Machine-learning estimates, not calculations

[surrogate HSE06] HfO2 [Pca21], Se in place of one O atom paired with a H interstitial: binding energy for E_F pinned at the conduction band's bottom = 0.49 eV